Machine-learning estimates, not calculations

When Cu3Au(111) on V-ended V2AlC(0001) (211 MAX structure) is calculated with surrogate r2SCAN+rVV10 (remark: this method has passed no lab check, and failed one on pairs that react), the separation work is 4.08 J/m².
We ran surrogate r2SCAN+rVV10 on monoclinic Ta2Se3(10-1) grown on orthorhombic MgGeN2(100) (remark: this method failed a lab check: work of separation) and found that its ideal work of separation (W_sep) is 0.94 J/m².
When cubic YSb(100) grown on fcc Pb(100) is calculated with surrogate r2SCAN+rVV10, the ideal work of separation (W_sep) is 0.71 J/m².
When cubic ZrIr3(111) grown on monoclinic MgV2O6(001) is calculated with surrogate r2SCAN+rVV10 (remark: this method failed a lab check: work of separation), the ideal work of separation (W_sep) is 1.65 J/m².
We ran surrogate r2SCAN+rVV10 on Pm-3m PaIr3(100) on Pnma PtGe(001) and found that its ideal work of separation (W_sep) is 3.71 J/m².
When orthorhombic NbB(001) grown on cubic DyH2(111) is calculated with surrogate r2SCAN+rVV10, the ideal work of separation (W_sep) is 2.51 J/m².
When the La(111)–TiO2(001) (anatase structure) interface is calculated with surrogate r2SCAN+rVV10 (remark: this method failed a lab check: a work of adhesion's change between two substrates), the separation work is 2.14 J/m².
When Pm-3m KTaO3(110) on Cc Ga2Se3(010) is calculated with surrogate r2SCAN+rVV10, the ideal work of separation (W_sep) is 0.98 J/m².